A fitted model's guesses (not simulated directly)

Ga0.0625In0.9375As/GaP0.0625As0.9375 heterostructure grown on AlAs0.25Sb0.75(110) | ML-HSE06 with spin–orbit coupling (remark: this method failed a lab check) | hole barrier from the first layer into the second: -0.18 eV
Zn0.4375Mg0.5625Te/AlSb on InAs0.625P0.375(001) | ML-HSE06 with spin–orbit coupling (remark: this method failed a lab check) | hole barrier from the first layer into the second: -0.83 eV
In0.25Al0.625Ga0.125As0.625P0.375/In0.0625Al0.9375As0.9375Sb0.0625 heterostructure grown on In0.275Al0.725As(110) | ML-HSE06 with spin–orbit coupling (remark: this method failed a lab check) | hole barrier from the first layer into the second: -0.07 eV
In0.6875Al0.3125As0.75Sb0.25/Zn0.1875Cd0.3125Mg0.5Se on In0.375Al0.625As(110) | ML-HSE06 with spin–orbit coupling (remark: this method failed a lab check) | hole barrier from the first layer into the second: 1.67 eV
Al0.5625In0.4375As/AlP0.125As0.875 heterostructure grown on InP(110) | ML-HSE06 with spin–orbit coupling (remark: this method failed a lab check) | hole barrier from the first layer into the second: 0.13 eV
AlP0.4375As0.5625/Ge heterostructure grown on GaAs(110) | ML-HSE06 with spin–orbit coupling (remark: this method failed a lab check) | hole barrier from the first layer into the second: -1.42 eV
CdS/Al0.8125In0.1875Sb heterostructure grown on Cd0.375Mg0.625S(001) | ML-HSE06 with spin–orbit coupling (remark: this method failed a lab check) | hole barrier from the first layer into the second: -2.08 eV
Ga0.5625In0.4375As/Zn0.625Hg0.375S heterostructure grown on In0.046Al0.954Sb(110) | ML-HSE06 with spin–orbit coupling (remark: this method failed a lab check) | hole barrier from the first layer into the second: 0.70 eV
Hg0.0625Cd0.9375S0.25Se0.75/Cd0.75Hg0.25Te heterostructure grown on CdTe(110) | ML-HSE06 with spin–orbit coupling (remark: this method failed a lab check) | hole barrier from the first layer into the second: -0.59 eV
In0.25Ga0.75As0.25Sb0.75/In0.9375Ga0.0625As on Zn0.5Cd0.5Se(001) | ML-HSE06 with spin–orbit coupling (remark: this method failed a lab check) | hole barrier from the first layer into the second: 0.62 eV
In0.25Ga0.75Sb/InP on InP0.9375Sb0.0625(110) | ML-HSE06 with spin–orbit coupling (remark: this method failed a lab check) | hole barrier from the first layer into the second: 1.36 eV
Ga0.6875In0.3125P/In0.125Al0.0625Ga0.8125As heterostructure grown on GaAs(110) | ML-HSE06 with spin–orbit coupling (remark: this method failed a lab check) | hole barrier from the first layer into the second: -0.46 eV
Zn0.6875Mg0.3125O/Zn0.625Mg0.375O heterostructure grown on GaN(10−10) | ML-HSE06 with spin–orbit coupling (remark: this method failed a lab check) | hole barrier from the first layer into the second: 0.08 eV
GaN/GaN on In0.0625Ga0.9375N(0001) | ML-HSE06 with spin–orbit coupling (remark: this method failed a lab check) | hole barrier from the first layer into the second: 0.00 eV
Cd0.6875Zn0.3125Te/Ga0.75In0.25Sb heterostructure grown on CdTe(001) | ML-HSE06 with spin–orbit coupling (remark: this method failed a lab check) | hole barrier from the first layer into the second: -0.76 eV
Ge0.5625Si0.4375/Sn0.09375Ge0.90625 heterostructure grown on Ge(001) | ML-HSE06 with spin–orbit coupling (remark: this method failed a lab check) | hole barrier from the first layer into the second: -0.46 eV